{"compound": "orthorhombic Ga₂P₂SZn", "space_group": "Pmn2₁, no. 31", "method": "ML-DFT (r2SCAN)", "remark": "without LO-TO splitting", "highest zone-center phonon [cm-1]": 396}